Machine-learning estimates for possibly hypothetical materials.

ML-r2SCAN+U predicts that NiAl2SiO6 [P21] has a hole eff. mass of 10.7 m_0.